ML-r2SCAN+rVV10 gives Mo(110)/BN(110) (zinc blende type) (remark: this method failed a lab check) a work of separation of 2.83 J/m^2. ML-DFT (r2SCAN) gives AuCu deposited on Al$_{2}$O$_{3}$ (remark: a learned potential made the glass; this method failed a lab check) an effective gate work function φ$_{m}$,eff of 4.58 eV. ML-r2SCAN+rVV10 gives Al3RhO6 (P21/c) an effective mass (holes) of 4.5 m₀. ML-DFT (r2SCAN) predicts that SrLaGaSnO$_{6}$ (P2$_{1}$, monoclinic) (remark: without LO-TO splitting) has an ω$_{max}$(Γ) of 732 cm-1. ML-DFT (r2SCAN) gives La$_{2}$SiWO$_{8}$ (I$\bar{4}$, tetragonal) an effective mass (holes) of 5.0 m₀. ML-r2SCAN+U gives La$_{2}$NiGeSe$_{6}$ (P2$_{1}$/c, monoclinic) an electron band mass of 1.26 m₀. ML-DFT (r2SCAN) predicts that AlNb(PO$_{4}$)$_{2}$(SO$_{4}$) (Cc, monoclinic) (remark: without LO-TO splitting) has an ω$_{max}$(Γ) of 1343 cm-1. ML-r2SCAN+rVV10 gives Ca$_{2}$Tl$_{20}$Hg$_{3}$I$_{18}$Br$_{12}$ (P1, triclinic) an electron band mass of 1.08 m₀. ML-r2SCAN with HSE06 band edges gives Sb on P's site in Ag2P3 (C2/m) (in the growth that favours it most) (remark: further charges may be stable) a defect formation energy at mid-gap of 0.28 eV. ML-r2SCAN+U gives Cr$_{2}$TiO$_{3}$ (R$\bar{3}$, rhombohedral) (remark: without LO-TO splitting) an ω$_{max}$(Γ) of 584 cm-1. ML-HSE06 + spin-orbit coupling gives the In$_{0.4375}$Ga$_{0.5625}$As/In$_{0.4375}$Ga$_{0.5625}$Sb interface, strained to GaSb (001) (remark: this method failed a lab check) a barrier height for holes going from In$_{0.4375}$Ga$_{0.5625}$As to In$_{0.4375}$Ga$_{0.5625}$Sb of -0.53 eV. ML-r2SCAN+rVV10 predicts that TlAgSbBr$_{5}$ (C2/c, monoclinic) has an electron band mass of 0.73 m₀. ML-r2SCAN with HSE06 band edges predicts that CuS on AlGaN2(0001) (remark: this method failed a lab check) has an n-type SBH of 1.47 eV. ML-r2SCAN+rVV10 predicts that amorphous Sb45W32P23 oxide (remark: a learned potential made the glass) has an energy of formation of -1.90 eV per atom. ML-DFT (r2SCAN) predicts that P-doped Cu at 750 K has a grain boundary segregation free energy of -0.84 eV. ML-r2SCAN+U gives Rb$_{2}$Al$_{2}$P$_{2}$O (C2/m, monoclinic) an effective mass (holes) of 1.42 m₀.